Crystal & Space group & System & Method & Remark & Result \\
\hline
Nb3W2Mo3 & C2 & - & ML-r²SCAN & - & plasma frequency 6.9 eV \\
CuYSeS & #62 & - & ML-r²SCAN & - & shear modulus 33 GPa \\
Mo-Mg-Nb glass (22 at.% Mg and 15 at.% Nb, balance Mo) & - & - & ML-r²SCAN & a learned potential made the glass & density 7.7 g/cm³ \\
Ce$_{8}$O & #189 & - & ML-r²SCAN & - & shear modulus 28 GPa \\
Mg8ZnIn5 & I-4 & - & ML-r²SCAN & - & phonon-limited resistivity at 300 K 21 μΩ cm \\
Cr$_{12}$Zr$_{2}$Si$_{7}$ & #166 & - & ML-r²SCAN & - & shear modulus 104 GPa \\
Sc$_{2}$KF$_{7}$ & #65 & - & ML-r²SCAN & - & static dielectric constant 10 \\
amorphous SiAlON (26.2 at.% Si, 14.1 at.% Al, 31.6 at.% O and 28 at.% N) & - & - & ML-r²SCAN+rVV10 & a learned potential made the glass & density 2.9 g/cm³ \\
Pt$_{3}$Si (110)/LaOS (111) interface & - & - & ML-r²SCAN+rVV10 with HSE06 band edges & this method failed a lab check & electron barrier 2.0 eV \\
amorphous Si60Al32Ti8 oxide & - & - & ML-r²SCAN & a learned potential made the glass & formation energy -3.0 eV/atom \\
amorphous Al48Si36Sc16 oxynitride with 20% N & - & - & ML-r²SCAN & a learned potential made the glass & formation energy -2.7 eV/atom \\
interface of In$_{0.6875}$Al$_{0.3125}$As$_{0.9375}$Sb$_{0.0625}$ with In$_{0.5625}$Al$_{0.3125}$Ga$_{0.125}$As$_{0.8125}$Sb$_{0.1875}$ (substrate: InP(001)) & - & - & ML-HSE06 + spin-orbit coupling & this method failed a lab check & electron barrier from the first layer into the second 0.1 eV \\
NbAgO$_{4}$ & #2 & - & ML-r²SCAN & - & static dielectric constant 25 \\
ScMnO$_{2}$ & #166 & substitutional Mg on the Mn site & ML-HSE06 & further charges may be stable & transition level above valence band (0/-1) 2.2 eV \\
TiAgCaF6 & P-1 & - & ML-r²SCAN+U & - & formation energy -3.3 eV per atom \\
InVSe & #2 & - & ML-r²SCAN+D4 & - & formation energy -0.5 eV per atom \\